Crystal & Symmetry & Theory & Polaron mass for holes [m_e] \\
\hline
Li4SnSe4 & No. 62 & ML-r2SCAN & 1.53 \\
Dy2In3Ag3Se6S4 & Pnma & ML-r2SCAN+rVV10 and r2SCAN & 1.30 \\
K2AgSb & Cmcm & ML-r2SCAN+rVV10 and r2SCAN & 2.82 \\
TlAlSeS2 & No. 36 & ML-r2SCAN+rVV10 and r2SCAN & 1.51 \\
Mg2Zr3FeO10 & No. 45 & ML-r2SCAN & 7.3 \\
Li3CaAgAsP & No. 9 & ML-r2SCAN+rVV10 and r2SCAN & 0.329 \\
Zn2Pd3O8 & No. 12 & ML-r2SCAN & 3.47 \\
La3Au3Sb4 & No. 220 & ML-r2SCAN+rVV10 and r2SCAN & 1.18 \\
AmSc3S6 & No. 11 & ML-r2SCAN & 1.48 \\
Nd2O2Te & No. 139 & ML-r2SCAN & 0.94 \\
Lu4ThSe3N4 & No. 12 & ML-r2SCAN & 1.13 \\
K2SnAs2 & No. 72 & ML-r2SCAN+rVV10 and r2SCAN & 1.83 \\
CdGa4P4S & R3m & ML-r2SCAN+rVV10 and r2SCAN & 0.66 \\
RaLaAgSe3 & No. 63 & ML-r2SCAN+rVV10 and r2SCAN & 1.03 \\
K2NiP2 & No. 63 & ML-r2SCAN & 3.35 \\
orthorhombic inverse perovskite Ca3SiO & No. 62 & ML-r2SCAN & 0.177 \\